Rough figures, taken from calculations and perturbed at random

Task: estimate the approximate HSE06 hybrid DFT result for a defect pair of a Ca substitutional on Ga and a P substitutional on N in wurtzite GaN (remark: Ca_Ga–P_N can rearrange into a lower defect).
Answer: E$_{bind}$ (neutral defects, energy released on pairing) 0 eV

Q: What does approximate HSE06 hybrid DFT give for a defect pair of a P substitutional on Ge and the H interstitial in alpha-quartz GeO$_{2}$ (P3$_{1}$21, No. 152)?
A: The E$_{bind}$ ((P$_{Ge}$-H$_{i}$)$^{••}$ from P$_{Ge}^{•}$ + H$_{i}^{•}$, energy released on pairing) is -0.52 eV.

Q: What does approximate HSE06 hybrid DFT give for a defect pair of a Mg substitutional on Ga and an O substitutional on As in ZB GaAs?
A: The E$_{bind}$ ((Mg$_{Ga}$-O$_{As}$)′ from Mg$_{Ga}$′ + O$_{As}^{×}$, energy released on pairing) is 1.11 eV.

Task: estimate the approximate HSE06 hybrid DFT result for a defect pair of a Cl substitutional on S and a P substitutional on S in molybdenite (MoS$_{2}$) (P6$_{3}$/mmc, No. 194).
Answer: E$_{bind}$ ((Cl$_{S}$-P$_{S}$)$^{×}$ from Cl$_{S}^{•}$ + P$_{S}$′, energy released on pairing) 0.71 eV